Estimates from a network trained on simulations for possibly hypothetical materials (not calculations):

At the ML-r2SCAN meta-GGA level, Hg-doped W at 450 K shows a free energy of solute segregation to grain boundaries of -1.79 eV.
According to ML-r2SCAN+rVV10, the (100) surface plane of Na2HgI4 (space group P2/m, monoclinic) has an E_vac − E_VBM of 6.50 eV.
At the ML-r2SCAN meta-GGA level, the (001) surface of KC2I7O6 (space group P-1) (from the bulk band edges) shows an E_vac − E_VBM of 5.80 eV.
At the ML-HSE06 hybrid DFT level, Ba8Mn4CoSb2Se4O13 (space group P4_2/m, tetragonal) shows a high-frequency dielectric constant of 5.08.